ML-HSE predicts that a N monovacancy in orthorhombic zirconium indium gallium nitride (Zr₃InGaN₆) [Amm2, #38] (remark: further charges may be stable) has a trap level Et − Ev (1+/0) of 1.9 eV.

ML-r²SCAN with HSE06 band edges gives a N antisite on the Ga site in monoclinic bismuth gallium nitride (Bi₃GaN₄) [Cm, #8] (remark: further charges may be stable) a trap level Et − Ev (1+/0) of 0.8 eV.

ML-r²SCAN+rVV10 with HSE06 band edges predicts that Si on Mg's site in MgCdSe2 [P-4m2] (remark: further charges may be stable) has a trap level Et − Ev (1+/0) of 1.9 eV.

ML-HSE predicts that Al on Be's site in BeS [F-43m] (remark: further charges may be stable) has a trap level Et − Ev (1+/0) of 4.0 eV.

ML-DD-RSH-CAM gives Zn on Mg's site in BaMg5As4 [P-3m1] (remark: further charges may be stable) a trap level Et − Ev (1+/0) of 0.0 eV.

ML-HSE gives a Pt interstitial in cubic sodium hexafluoroplatinate [Fm3̄m, #225] (remark: further charges may be stable) a trap level Et − Ev (1+/0) of 3.0 eV.

ML-DD-RSH-CAM gives Al on Zn's site in AgZn2GaO4 [I-42m] (remark: further charges may be stable) a trap level Et − Ev (1+/0) of 2.6 eV.

ML-DD-RSH-CAM gives Pd on La's site in La2Hf2O7 [Fd-3m] (remark: further charges may be stable) a trap level Et − Ev (1+/0) of 2.1 eV.

ML-DD-RSH-CAM gives an O monovacancy in monoclinic lithium orthoniobate [C2/c, #15] (remark: further charges may be stable) a trap level Et − Ev (1+/0) of 5.4 eV.

ML-r²SCAN with HSE06 band edges predicts that a Sr dopant on a Sc site in cubic cadmium scandium telluride (CdSc₂Te₄) [Fd3̄m, #227] (remark: further charges may be stable) has a trap level Et − Ev (1+/0) of 0.0 eV.

ML-r²SCAN with HSE06 band edges gives an O interstitial in tetragonal Cs₂SrAs₄O₁₂ [I4̄, #82] (remark: further charges may be stable) a trap level Et − Ev (1+/0) of 1.8 eV.

ML-DD-RSH-CAM predicts that a F dopant on an O site in orthorhombic barium carbonate [Pnma, #62] (remark: further charges may be stable) has a trap level Et − Ev (1+/0) of 5.3 eV.

ML-r²SCAN with HSE06 band edges predicts that a N dopant on an O site in cubic barium zirconate [Pm3̄m, #221] (remark: further charges may be stable) has a trap level Et − Ev (1+/0) of 1.6 eV.

ML-r²SCAN with HSE06 band edges gives a La dopant on a Ca site in cubic calcium oxide [Fm3̄m, #225] (remark: further charges may be stable) a trap level Et − Ev (1+/0) of 5.3 eV.

ML-r²SCAN with HSE06 band edges gives an In antisite on the Mg site in monoclinic barium magnesium indium phosphide (Ba₂MgIn₂P₄) [C2/m, #12] (remark: further charges may be stable) a trap level Et − Ev (1+/0) of 1.1 eV.

ML-r²SCAN with HSE06 band edges predicts that a F dopant on an O site in 9R perovskite barium metasilicate (remark: further charges may be stable) has a trap level Et − Ev (1+/0) of 5.0 eV.

ML-r²SCAN with HSE06 band edges predicts that Te on As's site in FeAs4 [C2221] (remark: further charges may be stable) has a trap level Et − Ev (1+/0) of 1.4 eV.

ML-HSE gives a Zr dopant on a Sc site in triclinic scandium(III) sulfide [P1̄, #2] (remark: further charges may be stable) a trap level Et − Ev (1+/0) of 2.1 eV.

ML-HSE predicts that a Mg dopant on a Cu site in tetragonal Cu₂AlBSe₄ [I4̄, #82] (remark: further charges may be stable) has a trap level Et − Ev (1+/0) of 2.4 eV.

ML-HSE gives a vanadium dopant on a Zn site in orthorhombic strontium zinc oxide (Sr₂ZnO₃) [Pnma, #62] (remark: further charges may be stable) a trap level Et − Ev (1+/0) of 3.8 eV.

ML-r²SCAN with HSE06 band edges predicts that a Ca interstitial in trigonal Ca₃SeO₂ [P3̄m1, #164] (remark: further charges may be stable) has a trap level Et − Ev (1+/0) of 3.4 eV.

ML-HSE predicts that an O dopant on a F site in orthorhombic magnesium gallium fluoride (MgGaF₅) [C222₁, #20] (remark: further charges may be stable) has a trap level Et − Ev (1+/0) of 1.7 eV.

ML-HSE gives a Zr dopant on a Bi site in orthorhombic Ba-Ca-Bi compound Ba₂CaBi₂ [Cmc2₁, #36] (remark: further charges may be stable) a trap level Et − Ev (1+/0) of 0.4 eV.

ML-r²SCAN with HSE06 band edges predicts that a Cl dopant on a S site in tetragonal ordered Ge₀.₅Si₀.₅S₂ [I4̄, #82] (remark: further charges may be stable) has a trap level Et − Ev (1+/0) of 2.1 eV.